Predictions of a model fitted to DFT for materials that may not exist.

Hg2 Te3 Zn1 [Imm2], substitutional Fe impurity at the Zn site (FeZn); an ML model of the study of a defect (r2SCAN, against HSE06's band edges, with one trapped carrier's self-interaction removed) (remark: further charges may be stable); ΔE$_{f}$ of the defect at midgap under optimal growth conditions for its formation: 0.31 eV
LaAgPtSi2 [I-4m2]; ML-r2SCAN meta-GGA; B$_{0}$: 124 GPa
Os(0001)–Hf-terminated SrHfO$_{3}$(010) interface; ML-r2SCAN+rVV10 with HSE06 band edges; electron Schottky barrier: 2.73 eV
Ca1 Ir1 [P2$_{1}$/m], (1 1 $\bar{1}$) slab; ML-r2SCAN meta-GGA; WF: 2.97 eV
MnSe(100) [Fm$\bar{3}$m] covered by CaB$_{2}$O$_{4}$(001) [Pbcn]; ML-r2SCAN+rVV10 (remark: this method failed a lab check); interface separation energy: 0.52 J/m^2
Ba2Fe2Si3O11 [C2/m], (001) surface, from the bulk band edges; ML-HSE06 hybrid DFT; valence band maximum below the vacuum level: 7.08 eV
AuSn$_{4}$(001) [Ccce]/Pr$_{2}$O$_{3}$(01$\bar{1}$1) [P$\bar{3}$m1] Schottky contact; ML-r2SCAN+rVV10 with HSE06 band edges (remark: this method failed a lab check; 4f levels left out); electron Schottky barrier: 2.13 eV
a-ZrO$_{2}$ covered by La$_{3}$Ti, with 2 interfacial O atoms per nm²; ML-r2SCAN meta-GGA (remark: a learned potential made the glass; this method failed a lab check); Φ$_{m}$,eff: 3.51 eV